crystal & theory & remark & static dielectric constant \\
\hline
a-SbSeS (atomic ratio Sb:Se:S = 37:38:25) & ML-DFT (r2SCAN) & a learned potential made the glass & 24.9 \\
amorphous Fe46La27Sr27 oxide & ML-DFT (r2SCAN) & a learned potential made the glass & 16.4 \\